Formula & Space group & Method & Remark & Result \\
\hline
HfTiPd$_2$Cu$_2$In$_2$ & #115 & ML-DFT (r2SCAN) & probably metallic, and in good metals electrons carry most of the heat & minimum lattice thermal conductivity 0.741 W/(m K) \\
Hf$_5$Si$_3$ (0001) deposited on Ta$_3$AlC$_2$ (0001) & - & ML-r2SCAN+rVV10 & - & contact potential -1.25 eV \\
PdCuAl & #216 & ML-DFT (r2SCAN) & - & reflectance (650 nm) 89.5 % \\
Fr2NiTe2P6S9 & P-1 & ML-r2SCAN+rVV10 & - & largest atomic moment 1.39 μB \\
MnCo$_3$Ge$_2$ & #35 & ML-DFT (r2SCAN) & - & interband ε2 (0.75 eV) 29.3 \\
Al0.125Ga0.875As0.6875P0.3125/In0.0625Al0.8125Ga0.125As on GaAs(001) & - & ML-HSE06 with spin–orbit coupling & - & estimated first layer's gap 1.69 eV \\
Sc$_2$Ge$_{12}$P$_7$ & #174 & ML-DFT (r2SCAN) & - & hydrostatic bulk modulus 65 GPa \\
BaCaLu4Te8 & P1 & ML-r2SCAN+rVV10 shifted to the HSE06 gap & - & refractive index at long wavelengths 2.75 \\